Machine-learning estimates, not calculations

1. PtF$_4$(110) [Fdd2] on Ag$_2$BaGeS$_4$(100) [I-42m]: ML-estimated r2SCAN+rVV10 ideal work of separation (W$_{sep}$) 1.11 J/m^2